Estimates, from a fitted model

For each compound: ML-estimated band gap [eV]; ML-estimated Debye temperature θ_D [kelvins]; ML-estimated enthalpy of formation [eV atom⁻¹]
Ni3P1.98V0.02O8 | 4.6 568 -2.0
GaDySrO4 | 5.0 449 -3.2
CuAlLa3Se7 | 2.0 236 -1.7
EuGdO3 (space group Pnma) | 3.5 375 -3.6
InBi2O4 | 2.6 255 -1.4
Sc3Na4KTe6Se | 1.3 203 -1.3
GaN0.97As0.03 (space group F-43m) | 2.9 617 -0.68
Nd(InTe2)3 | 0.65 170 -0.74
InSi | 0.57 259 0.08
Y1.66In0.34Se3 | 1.7 243 -1.9
GeAs0.3B0.7Se2 | 1.7 215 -0.25
K2Bi8S3 | 0.51 122 -0.38
La3Ag3Bi4 | 0.04 206 -0.77
MnCe2S4 | 1.7 279 -2.0
Hg2SnTe2S2 | 1.1 145 -0.28
Al0.9Cu1.32Se1.68 | 2.4 273 -0.68